Estimated by a model fitted to DFT

With ML-predicted r2SCAN+rVV10, we obtain for a hafnium(0001)/bixbyite-structured indium oxide (110) stack (remark: this method failed a lab check: a work of adhesion's change between two substrates) a W_sep of 4.05 J m⁻². With ML-predicted r2SCAN+rVV10, we obtain for Pm-3m HoTl(100) on Fm-3m BaO(100) (remark: this method failed a lab check: work of separation) a W_sep of 1.79 J m⁻². Calculations on Pnma SrCO3(101) on P43212 ZnP2(001) with ML-predicted r2SCAN+rVV10 yield a W_sep of 0.78 J m⁻². With ML-predicted r2SCAN+rVV10, we obtain for tetragonal ditantalum silicide (101) covered by orthorhombic vanadium monoboride (010) a W_sep of 5.25 J m⁻².